## Sc3AsSe6 (P1)
ML-hybrid DFT (HSE06) results
estimated E$_{g}$^dir: 1.82 eV

## AgW$_{2}$F$_{9}$ (P$\bar{1}$, #2)
ML-hybrid DFT (HSE06) results
estimated direct band gap with SOC: 2.08 eV

## amorphous Ti39Hf28Y26Si7 oxide
ML-r2SCAN+rVV10 results
remark: a learned potential made the glass
mean coordination of the cations: 6.05

## NaBiS2 (R-3m)
ML-DFT (r2SCAN) results
elastic modulus: 69 GPa

## Y$_{8}$BAs$_{4}$S$_{3}$ (R$\bar{3}$m, #166)
ML-DFT (r2SCAN) results
real part of the dielectric function at 633 nm: 4.3

## ZnSnO3 (R-3), N on O's site, in the growth that favours it most
ML-r2SCAN with HSE06 band edges results
remark: further charges may be stable
charge-state +2 formation energy (E$_{F}$ at the VB maximum): 0.71 eV

## TaSbGe (Pnma, #62), point defect V$_{Ta}^{0}$
ML-DFT (r2SCAN) results
change in total cell magnetization due to one vacancy: -0.001 μ_B

## LuFe$_{4}$P$_{2}$ (P4$_{2}$/mnm, #136)
ML-r2SCAN+rVV10 results
D(E$_{F}$) with spin-orbit interaction: 0.552 per eV per atom

## LaCa$_{2}$Au$_{3}$ (P4/mmm, #123)
ML-DFT (r2SCAN) results
second-order elastic constant C$_{13}$: 47 GPa

## TaHSe$_{2}$ (R3m, #160)
ML-r2SCAN shifted to the HSE06 gap + SOC results
direct-transition absorption coefficient α(589 nm): 0.0 per μm

## Sc$_{6}$Au$_{5}$Sn (Cmmm, #65)
ML-DFT (r2SCAN) results
interband imaginary permittivity ε″ at 0.5 eV: 77

## β-ZrF$_{4}$
ML-DFT (r2SCAN) results
lattice vibrational free energy at 200 K: 46.0 meV atom⁻¹

## GdIn$_{2}$ (Imma, #74)
ML-DFT (r2SCAN) results
absolute DOS spin polarization at E$_{F}$: 6.4 %

## MnNbWO$_{6}$ (P4$_{2}$nm, #102)
ML-r2SCAN+U shifted to the HSE06 gap results
n(0): 2.52

## ScMoN2 (R-3)
ML-DFT (r2SCAN) results
volume-normalized absorption cross section of a small nanosphere in water (400–700 nm): 16.4 μm²/μm³

## SnBiO3F (P21/c)
ML-r2SCAN and r2SCAN+rVV10 results
index of refraction (n): 2.09

## Sr$_{3}$B$_{2}$P$_{4}$ (Pnna, #52)
ML-DFT (r2SCAN) results
estimated rate of change of the minimum vertical gap with the natural logarithm of volume: 1.46 eV

## Co$_{2}$Si (I4/mmm, #139)
ML-DFT (r2SCAN) results
smallest principal plasma frequency: 4.49 eV

## NbAl2ZnCo2 (Pm)
ML-DFT (r2SCAN) results
D(E$_{F}$): 0.343 per eV per atom

## Ba$_{2}$AlO$_{2}$SCl (P2$_{1}$/m, #11)
ML-r2SCAN+rVV10 shifted to the HSE06 gap results
ideal solar conversion efficiency of a 0.5 micron thick PV cell without phonon-assisted absorption: 0.1 %

## Sc6Ga5Ge5Ir3Pt (Cmmm)
ML-DFT (r2SCAN) results
energy of formation including the spin-orbit interaction: -0.85 eV per atom

## Cs4TaNb2CuH6F12 (R-3)
ML-r2SCAN shifted to the HSE06 gap + SOC results
optical birefringence (λ → ∞): 0.050

## BaTiTe$_{3}$ (P6$_{3}$/mmc, #194)
ML-DFT (r2SCAN) results
interband imaginary permittivity ε″ at 3 eV: 9.3

## CaMg$_{3}$Be$_{9}$Cu$_{2}$S$_{14}$ (I$\bar{4}$2m, #121)
ML-r2SCAN+rVV10 results
E$_{coh}$: 4.46 eV per atom

## Ba$_{6}$Ni$_{2}$Au (P$\bar{3}$1m, #162)
ML-DFT (r2SCAN) results
interband imaginary permittivity ε″ at 3 eV: 5.67

## melt-quenched amorphous Sn$_{26.1}$In$_{7}$Al$_{1.7}$O$_{65.2}$
ML-r2SCAN+rVV10 results
remark: a learned potential made the glass
mean coordination of the cations: 5.81

## Cr3(As2O7)2 (P-1)
ML-r2SCAN+U results
band gap pressure coefficient: 18 meV/GPa

## Hf$_{4}$AlMgC$_{2}$ (P$\bar{6}$m2, #187)
ML-DFT (r2SCAN) results
interband imaginary permittivity ε″ at 5 eV: 8.00

## ScTaPt$_{2}$Sn$_{2}$ (Pmn2$_{1}$, #31)
ML-DFT (r2SCAN) results
estimated band gap including spin-orbit coupling: 0.69 eV

## BaCaCu (Cmcm, #63)
ML-r2SCAN+rVV10 results
Debye-averaged speed of sound: 1.76 km/s

## NiZr2N2 (I4/mmm)
ML-DFT (r2SCAN) results
perceptual lightness L*: 65.4

## RbSnAuTe$_{2}$ (Cmme, #67)
ML-hybrid DFT (HSE06) results
estimated direct band gap with SOC: 1.05 eV